Estimated by a model fitted to DFT

## cubic RbCl (100)/cubic RbI (100) junction
ML-estimated r2SCAN+rVV10 results
ideal work of separation (W_sep): 0.2 J m-2

## trigonal CaZn2As2 (10-11)/rhombohedral Al2O3 (0001) junction
ML-estimated r2SCAN+rVV10 results
ideal work of separation (W_sep): 1.2 J m-2

## trigonal Sb2Te (0001)/tetragonal NbAs (103) junction
ML-estimated r2SCAN+rVV10 results
ideal work of separation (W_sep): 0.9 J m-2

## cubic Li2Se (111)/tetragonal AgAlTe2 (110) junction
ML-estimated r2SCAN+rVV10 results
ideal work of separation (W_sep): 0.2 J m-2

## cubic YbHg (100)/orthorhombic MgTe2O5 (001) junction
ML-estimated r2SCAN+rVV10 results
remark: this method failed a lab check: work of separation
ideal work of separation (W_sep): 3.4 J m-2

## cubic Li (110)/cubic CsCl (100) junction
ML-estimated r2SCAN+rVV10 results
remark: this method failed a lab check: work of separation
ideal work of separation (W_sep): 0.4 J m-2

## Y (0001)/Mo2N (001)
ML-estimated r2SCAN+rVV10 results
remark: this method has passed no lab check, and failed one on pairs that react
separation work: 3.2 J m-2

## Hf (0001)/Li2O (110)
ML-estimated r2SCAN+rVV10 results
remark: this method failed a lab check: a work of adhesion's change between two substrates
separation work: 1.6 J m-2

## rhombohedral B6O (0001)/tetragonal ZnF2 (101) junction
ML-estimated r2SCAN+rVV10 results
ideal work of separation (W_sep): 2.4 J m-2

## orthorhombic MoGe2 (001)/hexagonal Nb2AlC (0001) junction
ML-estimated r2SCAN+rVV10 results
ideal work of separation (W_sep): 4.2 J m-2

## Fm-3m ScS(100) on Fm-3m Co2FeAl(100)
ML-estimated r2SCAN+rVV10 results
ideal work of separation (W_sep): 2.3 J m-2

## cubic Pt (111)/hexagonal WB2 (0001) junction
ML-estimated r2SCAN+rVV10 results
ideal work of separation (W_sep): 5.5 J m-2